Values estimated by a neural network for known or invented materials.

compound & symmetry & theory & high-frequency dielectric constant \\
\hline
GaSi$_3$C$_3$N & No. 186 & ML-r²SCAN & 6.35 \\